Estimates for ideal, clean interfaces

| Compound | Functional | Remark | Work of separation [J/m²] |
|---|---|---|---|
| orthorhombic LiB3O5(100) on monoclinic InTaO4(010) | estimated r2SCAN+rVV10 | - | 1.04 |
| cubic ScS(100) on cubic LiBr(110) | estimated r2SCAN+rVV10 | this method failed a lab check: work of separation | 0.39 |
| cubic PrB6(111) on bcc Na(110) | estimated r2SCAN+rVV10 | - | 0.9 |
| Fd-3m LaPt2(100) on P63/mmc Hf(0001) | estimated r2SCAN+rVV10 | - | 3.82 |